* interface of GaSb with Hg₀.₁₈₇₅Zn₀.₁₂₅Cd₀.₆₈₇₅Se on ZnTe(001): ML-HSE06 with spin–orbit coupling (remark: this method failed a lab check) conduction band offset (Hg₀.₁₈₇₅Zn₀.₁₂₅Cd₀.₆₈₇₅Se relative to GaSb) -0.80 eV
* InAs/Al0.3125Ga0.6875As0.0625Sb0.9375 on In0.3125Ga0.6875Sb(001): ML-HSE06 with spin–orbit coupling (remark: this method failed a lab check) conduction band offset (Al₀.₃₁₂₅Ga₀.₆₈₇₅As₀.₀₆₂₅Sb₀.₉₃₇₅ relative to InAs) 1.00 eV
* interface of Ge with In₀.₅₆₂₅Ga₀.₄₃₇₅P on Si(001): ML-HSE06 with spin–orbit coupling (remark: this method failed a lab check) conduction band offset (In₀.₅₆₂₅Ga₀.₄₃₇₅P relative to Ge) -0.01 eV
* AlAs0.1875P0.8125/AlP on GaAs(110): ML-HSE06 with spin–orbit coupling (remark: this method failed a lab check) conduction band offset (AlP relative to AlAs₀.₁₈₇₅P₀.₈₁₂₅) -0.05 eV
* interface of In₀.₇₅Ga₀.₂₅As with In₀.₁₈₇₅Al₀.₈₁₂₅As₀.₈₁₂₅Sb₀.₁₈₇₅ on InP(001): ML-HSE06 with spin–orbit coupling (remark: this method failed a lab check) conduction band offset (In₀.₁₈₇₅Al₀.₈₁₂₅As₀.₈₁₂₅Sb₀.₁₈₇₅ relative to In₀.₇₅Ga₀.₂₅As) 0.99 eV
* interface of MgTe with Cd₀.₈₁₂₅Mg₀.₁₈₇₅Te on CdTe(001): ML-HSE06 with spin–orbit coupling (remark: this method failed a lab check) conduction band offset (Cd₀.₈₁₂₅Mg₀.₁₈₇₅Te relative to MgTe) -0.87 eV
* interface of Zn₀.₄₃₇₅Cd₀.₅₆₂₅Se with InP on Zn₀.₆₂₅Cd₀.₃₇₅Se(001): ML-HSE06 with spin–orbit coupling (remark: this method failed a lab check) conduction band offset (InP relative to Zn₀.₄₃₇₅Cd₀.₅₆₂₅Se) 0.11 eV
* interface of In₀.₀₆₂₅Ga₀.₉₃₇₅As with In₀.₂₅Ga₀.₇₅P on GaAs(110): ML-HSE06 with spin–orbit coupling (remark: this method failed a lab check) conduction band offset (In₀.₂₅Ga₀.₇₅P relative to In₀.₀₆₂₅Ga₀.₉₃₇₅As) 0.29 eV
* interface of In₀.₉₃₇₅Al₀.₀₆₂₅As₀.₈₇₅Sb₀.₁₂₅ with Al₀.₁₈₇₅Ga₀.₈₁₂₅Sb on In₀.₂₅Al₀.₇₅As(110): ML-HSE06 with spin–orbit coupling (remark: this method failed a lab check) conduction band offset (Al₀.₁₈₇₅Ga₀.₈₁₂₅Sb relative to In₀.₉₃₇₅Al₀.₀₆₂₅As₀.₈₇₅Sb₀.₁₂₅) 0.61 eV
* InAs0.75P0.25/AlP0.3125Sb0.6875 on GaSb(001): ML-HSE06 with spin–orbit coupling (remark: this method failed a lab check) conduction band offset (AlP₀.₃₁₂₅Sb₀.₆₈₇₅ relative to InAs₀.₇₅P₀.₂₅) 0.88 eV
* interface of In₀.₇₅Ga₀.₂₅As with Hg₀.₆₈₇₅Zn₀.₃₁₂₅Se₀.₀₆₂₅Te₀.₉₃₇₅ on GaSb(001): ML-HSE06 with spin–orbit coupling (remark: this method failed a lab check) conduction band offset (Hg₀.₆₈₇₅Zn₀.₃₁₂₅Se₀.₀₆₂₅Te₀.₉₃₇₅ relative to In₀.₇₅Ga₀.₂₅As) 0.30 eV
* In0.25Ga0.75As/In0.4375Ga0.5625As0.8125P0.1875 on In0.0625Ga0.9375Sb(001): ML-HSE06 with spin–orbit coupling (remark: this method failed a lab check) conduction band offset (In₀.₄₃₇₅Ga₀.₅₆₂₅As₀.₈₁₂₅P₀.₁₈₇₅ relative to In₀.₂₅Ga₀.₇₅As) 0.09 eV
* In0.875Al0.125P/GaAs0.625P0.375 on In0.625Al0.375P(001): ML-HSE06 with spin–orbit coupling (remark: this method failed a lab check) conduction band offset (GaAs₀.₆₂₅P₀.₃₇₅ relative to In₀.₈₇₅Al₀.₁₂₅P) 0.09 eV
* interface of In₀.₀₆₂₅Al₀.₅Ga₀.₄₃₇₅As with InP on GaSb(001): ML-HSE06 with spin–orbit coupling (remark: this method failed a lab check) conduction band offset (InP relative to In₀.₀₆₂₅Al₀.₅Ga₀.₄₃₇₅As) -0.20 eV
* interface of In₀.₄₃₇₅Ga₀.₅₆₂₅P with Ge on GaAs(001): ML-HSE06 with spin–orbit coupling (remark: this method failed a lab check) conduction band offset (Ge relative to In₀.₄₃₇₅Ga₀.₅₆₂₅P) -0.22 eV
* interface of Hg₀.₂₅Zn₀.₇₅Te with Al₀.₆₈₇₅Ga₀.₃₁₂₅Sb on InP(001): ML-HSE06 with spin–orbit coupling (remark: this method failed a lab check) conduction band offset (Al₀.₆₈₇₅Ga₀.₃₁₂₅Sb relative to Hg₀.₂₅Zn₀.₇₅Te) 0.00 eV
* interface of In₀.₈₁₂₅Al₀.₁₈₇₅P with Si₀.₁₂₅Ge₀.₈₇₅ on Ge(110): ML-HSE06 with spin–orbit coupling (remark: this method failed a lab check) conduction band offset (Si₀.₁₂₅Ge₀.₈₇₅ relative to In₀.₈₁₂₅Al₀.₁₈₇₅P) -0.17 eV
* interface of CdS₀.₀₆₂₅Se₀.₉₃₇₅ with ZnSe₀.₃₇₅Te₀.₆₂₅ on Al₀.₃₁₂₅Ga₀.₆₈₇₅As(001): ML-HSE06 with spin–orbit coupling (remark: this method failed a lab check) conduction band offset (ZnSe₀.₃₇₅Te₀.₆₂₅ relative to CdS₀.₀₆₂₅Se₀.₉₃₇₅) 1.20 eV
* interface of Al₀.₆₈₇₅Ga₀.₃₁₂₅N with In₀.₃₁₂₅Al₀.₅Ga₀.₁₈₇₅N on Al₀.₅Ga₀.₅N(0001): ML-HSE06 with spin–orbit coupling (remark: this method failed a lab check) conduction band offset (In₀.₃₁₂₅Al₀.₅Ga₀.₁₈₇₅N relative to Al₀.₆₈₇₅Ga₀.₃₁₂₅N) -1.26 eV
* interface of In₀.₇₅Ga₀.₂₅As with In₀.₁₈₇₅Al₀.₈₁₂₅As₀.₁₈₇₅Sb₀.₈₁₂₅ on In₀.₁₈₇₅Ga₀.₈₁₂₅Sb(001): ML-HSE06 with spin–orbit coupling (remark: this method failed a lab check) conduction band offset (In₀.₁₈₇₅Al₀.₈₁₂₅As₀.₁₈₇₅Sb₀.₈₁₂₅ relative to In₀.₇₅Ga₀.₂₅As) 1.41 eV
* interface of AlAs₀.₁₂₅P₀.₈₇₅ with In₀.₁₈₇₅Al₀.₈₁₂₅As on GaAs(001): ML-HSE06 with spin–orbit coupling (remark: this method failed a lab check) conduction band offset (In₀.₁₈₇₅Al₀.₈₁₂₅As relative to AlAs₀.₁₂₅P₀.₈₇₅) 0.45 eV
* ZnO/GaSb on AlN(0001): ML-HSE06 with spin–orbit coupling (remark: this method failed a lab check) conduction band offset (GaSb relative to ZnO) 0.20 eV
* interface of Zn₀.₅₆₂₅Mg₀.₄₃₇₅S₀.₈₁₂₅Se₀.₁₈₇₅ with GaAs₀.₆₈₇₅P₀.₃₁₂₅ on GaAs(001): ML-HSE06 with spin–orbit coupling (remark: this method failed a lab check) conduction band offset (GaAs₀.₆₈₇₅P₀.₃₁₂₅ relative to Zn₀.₅₆₂₅Mg₀.₄₃₇₅S₀.₈₁₂₅Se₀.₁₈₇₅) -0.12 eV
* interface of Al₀.₅₆₂₅Ga₀.₄₃₇₅Sb with CdSe on GaSb(110): ML-HSE06 with spin–orbit coupling (remark: this method failed a lab check) conduction band offset (CdSe relative to Al₀.₅₆₂₅Ga₀.₄₃₇₅Sb) -1.16 eV
* interface of Hg₀.₅₆₂₅Mg₀.₄₃₇₅S with Al₀.₆₂₅Ga₀.₃₇₅As₀.₄₃₇₅Sb₀.₅₆₂₅ on GaAs(110): ML-HSE06 with spin–orbit coupling (remark: this method failed a lab check) conduction band offset (Al₀.₆₂₅Ga₀.₃₇₅As₀.₄₃₇₅Sb₀.₅₆₂₅ relative to Hg₀.₅₆₂₅Mg₀.₄₃₇₅S) 0.78 eV
* interface of AlAs₀.₂₅P₀.₇₅ with Ge on InP(001): ML-HSE06 with spin–orbit coupling (remark: this method failed a lab check) conduction band offset (Ge relative to AlAs₀.₂₅P₀.₇₅) -0.03 eV
* interface of Si₀.₈₁₂₅Ge₀.₁₈₇₅ with Si₀.₄₆₈₇₅Ge₀.₅₃₁₂₅ on Si₀.₂₅Ge₀.₇₅(001): ML-HSE06 with spin–orbit coupling (remark: this method failed a lab check) conduction band offset (Si₀.₄₆₈₇₅Ge₀.₅₃₁₂₅ relative to Si₀.₈₁₂₅Ge₀.₁₈₇₅) 0.33 eV
* interface of Hg₀.₀₆₂₅Zn₀.₉₃₇₅Se₀.₇₅Te₀.₂₅ with Si₀.₅₉₃₇₅Ge₀.₄₀₆₂₅ on Si₀.₅Ge₀.₅(110): ML-HSE06 with spin–orbit coupling (remark: this method failed a lab check) conduction band offset (Si₀.₅₉₃₇₅Ge₀.₄₀₆₂₅ relative to Hg₀.₀₆₂₅Zn₀.₉₃₇₅Se₀.₇₅Te₀.₂₅) -0.15 eV
* interface of Al₀.₉₃₇₅Ga₀.₀₆₂₅P with AlAs₀.₃₁₂₅P₀.₆₈₇₅ on GaP(001): ML-HSE06 with spin–orbit coupling (remark: this method failed a lab check) conduction band offset (AlAs₀.₃₁₂₅P₀.₆₈₇₅ relative to Al₀.₉₃₇₅Ga₀.₀₆₂₅P) -0.02 eV
* In0.3125Al0.6875As0.375Sb0.625/GaAs0.125Sb0.875 on InAs(001): ML-HSE06 with spin–orbit coupling (remark: this method failed a lab check) conduction band offset (GaAs₀.₁₂₅Sb₀.₈₇₅ relative to In₀.₃₁₂₅Al₀.₆₈₇₅As₀.₃₇₅Sb₀.₆₂₅) -0.41 eV
* interface of Al₀.₅Ga₀.₅Sb with In₀.₈₇₅Al₀.₁₂₅P on GaSb(110): ML-HSE06 with spin–orbit coupling (remark: this method failed a lab check) conduction band offset (In₀.₈₇₅Al₀.₁₂₅P relative to Al₀.₅Ga₀.₅Sb) -0.91 eV
* interface of Hg₀.₅₆₂₅Zn₀.₃₁₂₅Cd₀.₁₂₅S₀.₁₂₅Se₀.₈₇₅ with In₀.₇₅Ga₀.₂₅As on InP(110): ML-HSE06 with spin–orbit coupling (remark: this method failed a lab check) conduction band offset (In₀.₇₅Ga₀.₂₅As relative to Hg₀.₅₆₂₅Zn₀.₃₁₂₅Cd₀.₁₂₅S₀.₁₂₅Se₀.₈₇₅) 0.32 eV